Estimates from a network trained on simulations for real and hypothetical materials (not first-principles results).

O<sub>4</sub>PoPt<sub>2</sub> in I4<sub>1</sub>/a, #88 by ML-r2SCAN meta-GGA -> modulus of rigidity 55 GPa